Surrogate-model predictions

monoclinic ZrO2 in P21/c, Ca on Zr's site next to interstitial vanadium (V, which isn't a vacancy) by surrogate hybrid DFT (HSE06) (remark: shallow levels aren't counted) -> (+/0) thermodynamic transition level above the valence band edge 2.77 eV
diamond (C), aluminum atom occupying a carbon site paired with a Pd_C substitution by ML-HSE06 -> binding energy for Al_C(0) + Pd_C(+1) → Al_C–Pd_C(+1) 3.81 eV
A-type La2O3, Ga_La-O_i pair by surrogate HSE06 -> binding energy with the Fermi level at mid-gap 0.61 eV
β-Si3N4, As_N with a neighbouring V_N in charge state -1 by estimated r2SCAN -> rate-limiting migration barrier 4.8 eV